Surrogate-model predictions

## V$_3$B$_4$(001) on top of Hf$_3$Te$_2$(001)
ML-r2SCAN+rVV10 results
work of separation: 1.7 J/m²

## Ru$_5$Si$_3$(110) on top of YB$_6$(110)
ML-r2SCAN+rVV10 results
work of separation: 4.7 J/m²